Predictions of a model fitted to DFT for known or invented materials.

We ran ML-r²SCAN with HSE06 band edges on B on Ti's site in MgTi2V2B8O22 (C2/m) (remark: further charges may be stable) and found that its transition level above valence band (0/-1) is 1.5 eV.
When the point defect Cl_O in triclinic C6H5K2RbO7 (P-1) is calculated with ML-HSE06 hybrid DFT (remark: further charges may be stable), the transition level above valence band (0/-1) is 4.1 eV.
We ran ML-DD-RSH-CAM on the point defect N_O in tetragonal ZnLaPO (P4/nmm) (remark: further charges may be stable) and found that its transition level above valence band (0/-1) is 0.0 eV.
When the point defect Si_Al in hexagonal AlN (P6_3mc) is calculated with ML-PBE0 (remark: further charges may be stable), the transition level above valence band (0/-1) is 5.8 eV.
When interstitial H in LiTa3O8 (C2/c) is calculated with ML-DD-RSH-CAM (remark: further charges may be stable), the transition level above valence band (0/-1) is 5.7 eV.
We ran ML-HSE06 hybrid DFT on the point defect Li_Sr in orthorhombic Sr3SiO (Pnma) (remark: further charges may be stable) and found that its transition level above valence band (0/-1) is 0.0 eV.
We ran ML-DD-RSH-CAM on the point defect V_Mg in cubic Bi2Mg3Ge3P6 (I-43m) (remark: further charges may be stable) and found that its transition level above valence band (0/-1) is 0.1 eV.
We ran ML-r²SCAN with HSE06 band edges on the point defect Ti_i in monoclinic TiCa2O4 (P2_1/c) (remark: further charges may be stable) and found that its transition level above valence band (0/-1) is 5.2 eV.
We ran ML-HSE06 hybrid DFT on O vacancy in AgCaNbO4 (Pnma) (remark: further charges may be stable) and found that its transition level above valence band (0/-1) is 3.5 eV.
When Cd vacancy in CdMn3Te4 (P-43m) is calculated with ML-HSE06 hybrid DFT (remark: further charges may be stable), the transition level above valence band (0/-1) is 0.6 eV.
When the point defect Mg_Sc in rhombohedral InScO3 (R-3) is calculated with ML-HSE06 hybrid DFT (remark: further charges may be stable), the transition level above valence band (0/-1) is 0.7 eV.
We ran ML-r²SCAN with HSE06 band edges on C on O's site in RbH2I3O9 (P1) (remark: further charges may be stable) and found that its transition level above valence band (0/-1) is 2.9 eV.
When the point defect Ni_O in monoclinic Sc2Se3O10 (P2_1/c) is calculated with ML-r²SCAN with HSE06 band edges (remark: further charges may be stable), the transition level above valence band (0/-1) is 3.9 eV.
We ran ML-r²SCAN+rVV10 with HSE06 band edges on the point defect As_Te in rhombohedral BiSiTe3 (R-3) (remark: further charges may be stable) and found that its transition level above valence band (0/-1) is 0.0 eV.
We ran ML-r²SCAN+rVV10 with HSE06 band edges on C on Y's site in Y2CS (R-3m) (remark: further charges may be stable) and found that its transition level above valence band (0/-1) is 0.6 eV.
When the point defect H_i in orthorhombic Cu2BaSe2 (Pnma) is calculated with ML-r²SCAN with HSE06 band edges (remark: further charges may be stable), the transition level above valence band (0/-1) is 0.8 eV.
When the point defect Se_Na in orthorhombic Ag3NaKCs3Se4 (Pnma) is calculated with ML-DD-RSH-CAM (remark: further charges may be stable), the transition level above valence band (0/-1) is 1.7 eV.
When the point defect Ga_In in cubic InP (F-43m) is calculated with ML-r²SCAN+rVV10 with HSE06 band edges (remark: further charges may be stable), the transition level above valence band (0/-1) is 1.9 eV.
We ran ML-r²SCAN with HSE06 band edges on Mg on In's site in InFe3O6 (P-1) (remark: further charges may be stable) and found that its transition level above valence band (0/-1) is 0.8 eV.
When the point defect In_Sr in orthorhombic In2SrS4 (Fddd) is calculated with ML-r²SCAN+rVV10 with HSE06 band edges (remark: further charges may be stable), the transition level above valence band (0/-1) is 1.7 eV.
When the point defect Li_Zn in monoclinic Zn3As2O8 (P2_1/c) is calculated with ML-r²SCAN with HSE06 band edges (remark: further charges may be stable), the transition level above valence band (0/-1) is 1.2 eV.
We ran ML-r²SCAN with HSE06 band edges on the point defect V_S in monoclinic Ag2GaZn3TlSrS8 (P2_1) (remark: further charges may be stable) and found that its transition level above valence band (0/-1) is 1.7 eV.
We ran ML-r²SCAN with HSE06 band edges on Hf on Ca's site in CaTiSiO5 (C2/c) (remark: further charges may be stable) and found that its transition level above valence band (0/-1) is 4.6 eV.
When the point defect Mg_Ga in orthorhombic GaSbS4 (I222) is calculated with ML-HSE06 hybrid DFT (remark: further charges may be stable), the transition level above valence band (0/-1) is 0.8 eV.